Estimates, from a fitted model

# ML-estimated a-axis length [Å]; ML-estimated coefficient of thermal conductivity [W/m·K]; ML-estimated Debye temperature [kelvin]; ML-estimated rigidity modulus [gigapascals]
Ho₃Nd₂Ga₃O₁₂ (Ia3̄d) 11.3 4.2 440 71